Learned estimates of DFT results for real and hypothetical materials (not simulated directly):

ML-r²SCAN+rVV10 run on Li2AtI (P3m1) finished: effective mass of a hole (m*h) = 1.6 m_0
ML-r²SCAN+rVV10 run on monoclinic Nb2Se3(10-1) on cubic Nb3Sn(100) (remark: this method failed a lab check) finished: interfacial work of separation = 1.8 J/m²
an ML model of the study of adsorption in HSE06 (starting from r²SCAN+rVV10's structures) run on Ba4SrAg5 (P4/mmm), (001) facet finished: H adsorption energy (HSE06) = -0.4 eV
ML-r2SCAN run on Ba2CuAg3Ge4Au4 (P4mm) finished: plasma energy ħω_p = 4.6 eV
ML-r2SCAN run on Tc2Pd12Ru2PtRh (C2/m) finished: plasma energy ħω_p = 3.7 eV
ML-r2SCAN run on Sc3Sn (Pnma), (010) surface finished: E_vac − EF = 3.4 eV
ML-r2SCAN run on Ca3Al4Zn2Ni3 (R3m) finished: shear modulus G = 39 GPa
ML-r2SCAN run on Np2ZnPd12Au (P3m1) finished: plasma energy ħω_p = 2.6 eV
ML-r²SCAN with HSE06 band edges run on Ta5As4/ZnO(0001) (remark: this method failed a lab check) finished: barrier height ΦBn = -0.6 eV
ML-r²SCAN+rVV10 with HSE06 band edges run on AgBa2AlSe4 (I-42m), Ag on Ba's site (remark: further charges may be stable) finished: acceptor ionization energy (0/-) = 0.3 eV
ML-r2SCAN run on BaSiN2 (Cmce) finished: εs = 15
ML-r²SCAN+rVV10 run on a-In13.5Sn11.3Mg7.3W4.4O63.4 (remark: a learned potential made the glass) finished: density = 6.3 g/cm3
ML-r2SCAN run on amorphous HfSiO4 covered by Ru3Ti (remark: a learned potential made the glass) finished: work of separation with slabs frozen at the interface geometry = 1.7 J/m²
ML-r2SCAN run on Zn2Ga2O5 (Imma) finished: average lattice thermal conductivity κL at 300 K without isotope scattering (Boltzmann transport equation, r2SCAN) = 10 W m-1 K-1
ML-r2SCAN run on Ag5B6 (Cmmm), (131) facet finished: specific surface energy = 1.0 J/m²
ML-r²SCAN and r²SCAN+rVV10 run on Ga2GeTe (I-42d) finished: εs = 16
ML-r²SCAN+rVV10 run on a-Ge2SiSe2 (remark: a learned potential made the glass) finished: density = 4.3 g/cm3
ML-HSE06 run on K3BiGd2S6 (Cm) finished: predicted energy band gap = 3.3 eV
ML-r2SCAN run on Mg8MnN6 (C222), (031) facet finished: ionization potential (IP) = 3.0 eV
ML-HSE06 run on Rb3NbIBrO3 (Pm-3m), Rb-site Ca (remark: further charges may be stable) finished: (+/0) charge transition level above the VBM = 3.6 eV
ML-r²SCAN+U run on AgAlV2O7 (P-1), (100) facet finished: specific surface energy = 0.6 J/m²
ML-HSE06 run on Sr3V2O8 (R-3m), (01-15) surface, from the bulk band edges finished: ionization potential (IP) = 7.7 eV
ML-r²SCAN, averaged at 300 K, over all directions run on Li2AgIn2AlTe6 (I-42d) finished: mean hole effective mass mh* = 0.8 m_0
ML-r2SCAN run on PdPb2/Si(100) finished: interfacial energy γ = 0.6 J/m²
ML-r²SCAN+rVV10 run on Ta(110)–1L GaTe interface finished: unrelaxed interfacial cleavage energy = 1.6 J/m²
ML-r²SCAN+rVV10 run on CsRbSiTe3 (P2_1/c) finished: predicted energy band gap = 1.6 eV
ML-r2SCAN run on Sr4Be3ZnSi4 (P63/mmc) finished: plasma energy ħω_p = 1.8 eV
ML-r2SCAN run on ZrMnIr2 (P4/mmm) finished: heat of formation = -0.8 eV/atom
ML-r²SCAN+U run on NiAuF6 (R-3) finished: me* = 4 m_0
ML-r²SCAN+rVV10 with HSE06 band edges run on monoclinic Nb2O5(100)/monoclinic AlGa3N4(010) [wurtzite (11-20)] heterojunction finished: valence band offset Ev(Nb2O5) − Ev(AlGa3N4) = -1.2 eV
ML-r²SCAN+rVV10 with HSE06 band edges run on P63/mmc Al5C3N(0001) on P3221 SiO2(01-11) finished: valence band offset Ev(Al5C3N) − Ev(SiO2) = 3.6 eV
ML-r2SCAN run on NiLaB metallic glass (atomic ratio Ni:La:B = 47:43:10) (remark: a learned potential made the glass) finished: per-atom formation energy = -0.2 eV/atom